strontium zirconium nitride Sr4ZrN4 [P-1], (1-13) slab by ML-DFT-r2SCAN -> γ_surf 0.91 J m-2